compound & space group & system & theory & remark & result \\
\hline
Nb4Cd2PdSe12 bilayer & - & - & ML-r2SCAN+rVV10 & this method failed a lab check & work of separation 0.344 J/m² \\
orthorhombic Cd2 Cu1 Ga1 S4 & Pbcm & - & ML-HSE06 & - & electronic permittivity 5.70 \\
Ca2Ag3AlGe4 & P-4m2 & - & ML-r²SCAN & - & plasma frequency 4.41 eV \\
tetragonal O6 Rh1 Sr2 Ta1 & I4/m & Ti_Ta & ML-r2SCAN with HSE06 band edges & further charges may be stable & transition level above valence band (+1/0) 0.41 eV \\
In0.3125Ga0.6875As0.3125Sb0.6875/Zn0.5625Cd0.4375Te on InP(001) & - & - & ML-HSE06 with spin–orbit coupling & this method failed a lab check & hole barrier from the first layer into the second 0.53 eV \\
interface of In0.25Al0.0625Ga0.6875Sb with InAs, (001) orientation, at the in-plane lattice constant of InP & - & - & ML-HSE06 with spin–orbit coupling & this method failed a lab check & hole barrier from the first layer into the second 0.80 eV \\
amorphous W32Ba26Ta23La19 oxide & - & - & ML-r2SCAN+rVV10 & a learned potential made the glass & density 6.38 g/cm³ \\
rhombohedral Ag3 K2 Pt1 & R-3m & - & ML-r²SCAN & - & energy of formation -0.07 eV per atom \\
(10-1)-oriented monoclinic Au2 Cu4 Nb2 S10 Ti1 surface & P2_1 & - & ML-r²SCAN & - & surface energy 0.27 J/m² \\
Nb4N5 on CdS(000-1) & - & - & ML-r²SCAN & - & interface energy 0.83 J/m² \\
(10-1)-oriented triclinic Al1 Fe1 Ru2 surface & P1 & - & ML-r²SCAN & - & adsorption energy of N by r2SCAN -1.08 eV \\
glassy Ta26As48S26 (at.%) & - & - & ML-r²SCAN & a learned potential made the glass & static dielectric constant 17.4 \\
CoSi(111) on top of CaS(100) & - & - & ML-r2SCAN+rVV10 with HSE06 band edges & this method failed a lab check & electron barrier 1.16 eV \\
P impurity in HCP Co at T = 700 K & - & - & ML-r²SCAN & - & free energy of segregation to grain boundaries -0.78 eV \\
film of La3TaO7(001) on KMgF3(110) & - & - & ML-r2SCAN+rVV10 & this method failed a lab check & work of separation 1.17 J/m² \\
SmIr2Ge2 & I4/mmm & (112) surface & an ML model of the study of adsorption in HSE06 (starting from r2SCAN's structures) & - & adsorption energy of H2O by HSE06 -0.85 eV \\